beta-GeTa3 (110) / ML-PBEsol / work function: 3.83 eV
amorphous SiO2/HfO2 with an oxide layer of Sm, at 3.6×10¹⁴ cations/cm² / ML-r2SCAN (remark: a learned potential made the glass; this method failed a lab check; the HfO2 is largely crystalline) / threshold shift: -0.492 V
β-Al0.25In0.25Ga1.5O3/β-Al0.75Ga1.25O3 on β-In0.25Ga1.75O3(010) / an ML model of a dielectric-dependent hybrid + SOC (remark: this method failed a lab check) / hole barrier from the first layer into the second: -0.03 eV
BaCuP3Si2 [P2_1/m] / ML-r2SCAN / hole mass: 0.60 m_e
Bi4PtSn4 [P-43m] / ML-r2SCAN+rVV10 / shear modulus: 12.2 GPa
Fe(110) coating on Sr2TiO4(001) / ML-r2SCAN+rVV10 (remark: this method failed a lab check) / work of separation: 1.24 J/m²
AlSr2Zn7 (001) [P-4m2] / ML-r2SCAN / surface energy: 0.99 J/m²
Hf2N4Th (001) [Cmcm] / ML-r2SCAN / surface energy: 1.63 J/m²